Learned estimates of DFT results for materials that may not exist (not first-principles results).

## monoclinic Na2NpDyTe4 [P2/m, #10]
ML-hybrid DFT (HSE06) results
remark: 4f levels left out
predicted E_gap: 1.5 eV

## Cu2MnSe2 [R-3m]
ML-DFT (r2SCAN) results
remark: without LO-TO splitting
ω_max(Γ): 218 cm-1

## orthorhombic MgCu2Ga3 [Immm, #71]
ML-DFT (r2SCAN) results
predicted E_gap: 0.0 eV

## monoclinic Hg3Ga2S6 [P2_1, #4], (0 0 1) surface, from the bulk band edges
ML-r²SCAN+rVV10 results
ionization energy: 6.1 eV

## ScIr/Si (111) Schottky contact
ML-r²SCAN with HSE06 band edges results
remark: this method failed a lab check
E_c − E_F at the interface: 0.3 eV

## hexagonal FePdP [P-62m, #189]
ML-OFR2 results
predicted E_gap: 0.0 eV

## amorphous Si39Al37Hf24 oxide
ML-r²SCAN with HSE06's shift results
remark: a learned potential made the glass; this method failed a lab check
predicted Tauc gap: 6.1 eV

## orthorhombic molybdenum boron carbide [Cmcm, #63]
ML-DFT-PBEsol results
intrinsic resistivity at 300 K: 36 μΩ-cm

## rhombohedral Ba4Na16InPd3 [R3m, #160]
ML-DFT (r2SCAN) results
predicted E_gap: 0.0 eV

## cubic Th6Cd23 [Fm-3m, #225]
ML-DFT (r2SCAN) results
shear modulus: 31 GPa

## glassy TiO2-CaO-SiO2-Ta2O5 (15.8 mol% CaO, 14.7 mol% SiO2 and 5.3 mol% Ta2O5, balance TiO2)
ML-r²SCAN+rVV10 results
remark: a learned potential made the glass
mass density ρ_m: 4.1 g cm⁻³

## tetragonal strontium sulphate [I4_1/a, #88], (0 0 1) surface
ML-r²SCAN+U+rVV10 results
ionization energy: 7.4 eV

## monoclinic NaSrZnTa2N5 [Cc, #9]
ML-hybrid DFT (HSE06) results
predicted E_gap: 3.5 eV

## monoclinic C2Cl4F2 [C2/m, #12], (0 1 0) surface
ML-r²SCAN+D4 results
surface formation energy: 0.1 J m⁻²

## tetragonal Y2VRu5Si2 [P4/mbm, #127]
ML-DFT (r2SCAN) results
heat of formation: -0.6 eV/atom

## orthorhombic BaAu2SnS4 [C222_1, #20], chromium-on-tin substitution
ML-hybrid DFT (HSE06) results
remark: further charges may be stable
acceptor ionization energy (-1/0): 0.4 eV

## orthorhombic yttrium sesquisulfide [Cmc2_1, #36]
ML-DFT (r2SCAN) results
electronic contribution to the dielectric constant from r2SCAN: 6.2

## monoclinic zirconium fluoride [P2_1/c, #14], sulfur-on-fluorine substitution
ML-r²SCAN with HSE06 band edges results
remark: further charges may be stable
acceptor ionization energy (-1/0): 5.2 eV

## monolayer MoS2 on RuO2(110)
ML-r²SCAN+rVV10 with HSE06 band edges results
remark: this method failed a lab check
E_c − E_F at the interface: 1.2 eV

## rhombohedral TiCoP2 [R-3m, #166]
ML-DFT (r2SCAN) results
bulk elastic modulus: 165 GPa

## PbC3N4 [Cmmm], (201) surface
ML-DFT (r2SCAN) results
surface formation energy: 0.1 J m⁻²

## tetragonal BaMg2P2 [I4/mmm, #139], aluminum-on-magnesium substitution
ML-DD-RSH-CAM results
remark: further charges may be stable
(0/+1) donor level above the valence band: 1.7 eV

## tetragonal Li3Ta20Ti6Nb4GaRh4 [P4/nmm, #129]
ML-DFT (r2SCAN) results
predicted E_gap: 0.0 eV

## Ti2Cr3As3O [Pnma], (100) surface
ML-DFT (r2SCAN) results
E_vac − E_F: 4.0 eV